According to ML-r²SCAN+rVV10, Lu₂O₂Te in P6₃/mmc, #194 (temperature: 300) has an isotopically pure average lattice thermal conductivity at 300 K (r2SCAN, BTE) of 9.8 W m⁻¹ K⁻¹.
At the ML-HSE06 + spin-orbit coupling level, Al0.6875Ga0.3125Sb/In0.5625Al0.4375As on GaSb(001) (remark: this method failed a lab check) shows a valence band offset E_v(Al₀.₆₈₇₅Ga₀.₃₁₂₅Sb) − E_v(In₀.₅₆₂₅Al₀.₄₃₇₅As) of 0.41 eV.
At the ML-r²SCAN level, the tungsten trisulphide(100) surface in P2₁/c, #14 (from the bulk band edges) shows a valence band maximum below the vacuum level of 5.30 eV.
According to ML-r²SCAN+rVV10 with HSE06 band edges, Pmn2₁ Cu₃PSe₄ (110) covered by R3̄m Sr₂NBr (101̄4) has a valence band offset E_v(Sr₂NBr) − E_v(Cu₃PSe₄) of -0.21 eV.
At the ML-r²SCAN+D3 level, amorphous Se₄₆Sb₃₃Te₂₁ (remark: a learned potential made the glass) shows a predicted band gap excluding tail states of 1.08 eV.
According to ML-r²SCAN, HfMo2C2 in P-3m1 has a predicted band-gap energy of 0.00 eV.
According to ML-HSE06, the (114) surface of BeSnP2 in P-4m2 (from the bulk band edges) has a valence band maximum below the vacuum level of 5.51 eV.
At the ML-r²SCAN+rVV10 with HSE06 band edges level, a substitutional Ni impurity at the Bi site (NiBi) in bismuth triselenide in C2/m, #12 (remark: further charges may be stable) shows a (-1/0) charge transition level above the VBM of 0.34 eV.
At the ML-r²SCAN level, HfCrP (hafnium chromium phosphide) in P4/nmm, #129 shows a bulk modulus B_0 of 149 GPa.
According to ML-r²SCAN+rVV10 with HSE06 band edges, the Se vacancy (VSe) in MgCdP₂Se₃S₃ in R3̄, #148 (growth conditions giving the lowest defect formation energy) (remark: further charges may be stable) has a formation energy (E_F = E_g/2) of 0.81 eV.
At the ML-r²SCAN level, intermetallic CrSc₂Co in P4/mmm, #123 shows a modulus of rigidity of 50 GPa.
According to ML-r²SCAN, a single zinc impurity atom in bcc wolfram has a solution enthalpy referenced to the pure solute element of 1.23 eV.
According to ML-r²SCAN+rVV10 with HSE06 band edges, the I4₁md TaAs (001)/P2₁/c Pb₂O₃ (101̄) contact (remark: this method failed a lab check) has a barrier height Φ_Bn of 0.33 eV.
At the ML-r²SCAN level, CaGe₇N₁₂O₂ in C2/c, #15 shows a bulk modulus B_0 of 135 GPa.
According to ML-r²SCAN+rVV10, a (110) slab of Rb₂PuCl₆ (rubidium plutonium chloride) in Fm3̄m, #225 (from the bulk band edges) has a valence band maximum below the vacuum level of 7.32 eV.
According to ML-r²SCAN, Ti₃VN₂ (titanium vanadium nitride) in Cmcm, #63 has an enthalpy of formation of -1.37 eV per atom.
According to ML-r²SCAN+rVV10, Pt (111)/TiAl-terminated Ti₃AlN (001) (remark: this method failed a lab check) has an ideal work of separation of 5.18 J m-2.
According to ML-r²SCAN, yttrium vanadate in Cmc2₁, #36 (T/K = 300) has a lattice thermal conductivity without isotope scattering of 3.3 W m⁻¹ K⁻¹.
According to ML-r²SCAN, Cu₂ZnO₃ (copper zinc oxide) in I4/mmm, #139 has a predicted band-gap energy of 0.45 eV.
At the ML-r²SCAN level, the intermetallic Co₉PtRh₂(101̄3) surface in P6₃/mmc, #194 shows a surface formation energy of 2.35 J m-2.
At the ML-r²SCAN level, intermetallic Y₃AuGa₃ in C2/m, #12 shows an enthalpy of formation of -0.81 eV per atom.
At the ML-r²SCAN level, NaCaBiH₆ (sodium calcium bismuth hydride) in P6̄, #174 shows an effective mass of electrons of 0.59 m₀.
According to ML-r²SCAN, Si₄Sn₂Mo₁₅ in P3̄m1, #164 has a plasma energy ħω_p of 4.29 eV.
At the ML-r²SCAN+rVV10 level, a film of P4̄m2 AlInP₂ (001) [zincblende (100)] on Pa3̄ FeS₂ (100) (remark: this method failed a lab check) shows an ideal work of separation of 1.07 J m-2.
According to ML-r²SCAN+rVV10 with HSE06 band edges, Pm3̄m SrTiO₃ (110) covered by Pna2₁ LiB₃O₅ (100) has a valence band offset E_v(LiB₃O₅) − E_v(SrTiO₃) of -1.02 eV.
According to ML-HSE06, ZnRa₄O₅ (zinc radium oxide) in C2/m, #12 has an enthalpy of formation of -2.12 eV per atom.
At the ML-r²SCAN level, Ru in Ni at 900 K shows an intergranular segregation free energy of -0.23 eV.
At the ML-r²SCAN level, MgSiSb3C in Cmcm (remark: without LO-TO splitting) shows a highest Γ-point phonon frequency of 916 1/cm.
At the ML-r²SCAN+rVV10 level, a film of Cmcm ZrSi₂ (001) on I4/mmm TaNi₂ (001) (remark: this method failed a lab check) shows an ideal work of separation of 4.08 J m-2.
According to ML-r²SCAN+rVV10 with HSE06 band edges, Pmc2₁ InGaN₂ (010) [wurtzite (10-10)] covered by F4̄3m AlP (110) has a valence band offset E_v(AlP) − E_v(InGaN₂) of 0.45 eV.
According to ML-r²SCAN, amorphous PbO-B₂O₃-SiO₂ (13.6 mol% B₂O₃ and 11.4 mol% SiO₂, balance PbO) (remark: a learned potential made the glass) has a static dielectric constant of 16.4.
At the ML-r²SCAN+rVV10 level, amorphous ZnO-SiO₂ (42 mol% SiO₂, balance ZnO) (remark: a learned potential made the glass) shows a Young's modulus E of 77 GPa.